Estimated by a model fitted to DFT

Task: estimate the estimated r2SCAN+rVV10 result for P4/mmm MnPd(110) on Cc Cu2GeSe3(010) (remark: this method failed a lab check: work of separation).
Answer: work of separation 1.81 J/m²

Q: What does estimated r2SCAN+rVV10 give for a TiB2(10-11) (P6/mmm)/FeAl3Si2(110) (Pbcn) junction?
A: The work of separation is 3.19 J/m².

Task: estimate the estimated r2SCAN+rVV10 result for a Ba2Nb5O9(001) (P4/mmm)/Ca4Sb2O(001) (I4/mmm) junction (remark: this method failed a lab check: work of separation).
Answer: work of separation 0.89 J/m²

Q: What does estimated r2SCAN+rVV10 give for a Ti2N(111) (P4_2/mnm)/BaAu2O4(112) (I4_1/a) junction (remark: this method failed a lab check: work of separation)?
A: The work of separation is 5.82 J/m².

Q: What does estimated r2SCAN+rVV10 give for Im-3m Mo(110) on P-4m2 HgCdTe2(112) [zincblende (110)] (remark: this method failed a lab check: work of separation)?
A: The work of separation is 2.13 J/m².

Q: What does estimated r2SCAN+rVV10 give for a Ta2GaC(0001) (P6_3/mmc)/CaF2(110) (Fm-3m) junction (remark: this method failed a lab check: work of separation)?
A: The work of separation is 0.79 J/m².

Task: estimate the estimated r2SCAN+rVV10 result for a PtSi(100) (Pnma)/PbSe(100) (Fm-3m) junction (remark: this method failed a lab check: work of separation).
Answer: work of separation 1.11 J/m²

Task: estimate the estimated r2SCAN+rVV10 result for a TlCl(110) (Pm-3m)/TbNiSb(100) (F-43m) junction.
Answer: work of separation 0.87 J/m²

Q: What does estimated r2SCAN+rVV10 give for an YGa2(11-20) (P6/mmm)/Sr2GeSe4(100) (Ama2) junction (remark: this method failed a lab check: work of separation)?
A: The work of separation is 1 J/m².

Q: What does estimated r2SCAN+rVV10 give for Im-3m Ta(110) on P4mm BaTiO3(210) (remark: this method failed a lab check: work of separation)?
A: The work of separation is 2.35 J/m².

Q: What does estimated r2SCAN+rVV10 give for a MoC(11-20) (P-6m2)/ScTaO4(010) (P2/c) junction (remark: this method failed a lab check: work of separation)?
A: The work of separation is 1.87 J/m².

Task: estimate the estimated r2SCAN+rVV10 result for a Mg3Sb2(10-11) (P-3m1)/PbTe(111) (Fm-3m) junction.
Answer: work of separation 0.69 J/m²

Q: What does estimated r2SCAN+rVV10 give for a Cs2TeBr6(111) (Fm-3m)/Pd3P2S8(0001) (P-3m1) junction?
A: The work of separation is 0.09 J/m².

Q: What does estimated r2SCAN+rVV10 give for Pmmn RuB2(001) on Fddd TiSi2(010)?
A: The work of separation is 3.77 J/m².

Task: estimate the estimated r2SCAN+rVV10 result for a RuAl(110) (Pm-3m)/LaInO3(001) (Pnma) junction (remark: this method failed a lab check: work of separation).
Answer: work of separation 2.22 J/m²

Task: estimate the estimated r2SCAN+rVV10 result for P21/m MoTe2(001) on Pnma IrSi(010).
Answer: work of separation 1.29 J/m²